Machine-learning estimates, not calculations

| compound | space group | case | method | result |
|---|---|---|---|---|
| β-Ga2O3 | - | interstitial Pd in the +2 charge state | ML-estimated r2SCAN | hopping barrier for long-range diffusion 0.78 eV |
| ZrO2 | P42/nmc | Mn(i) in the +1 charge state, tetragonal | ML-r2SCAN | migration barrier 1.83 eV |
| litharge-type SnO | - | Mo atom at an interstitial site in the +3 charge state | surrogate r2SCAN | migration barrier 1.21 eV |
| AlAs | F-43m | O atom at an interstitial site with charge -2, zinc-blende | ML-r2SCAN | migration barrier 1.9 eV |